{"compound": "Ge3As4O9", "space_group": "R3m, no. 160", "system": "temperature: 300", "method": "ML-r²SCAN", "isotropic average of the lattice thermal conductivity tensor at 300 K without isotopic disorder (phonon Boltzmann equation, r2SCAN meta-GGA) [W/m-K]": 1.84}
{"compound": "MgGa3Te3AsS", "space_group": "R3m, no. 160", "system": "interstitial Al atom", "method": "an ML model of the study of a defect (r2SCAN+rVV10, against HSE06's band edges)", "remark": "further charges may be stable", "mid-gap defect formation energy in the most favourable chemical-potential limit [eV]": 2.63}
{"compound": "Li3Y9MnIr4Pd6", "space_group": "R-3m, no. 166", "method": "ML-r²SCAN", "formation energy per atom [eV atom⁻¹]": -0.74}
{"compound": "Na2CuZrO4", "space_group": "P2/m", "method": "ML-r2SCAN+U", "compression modulus [GPa]": 102}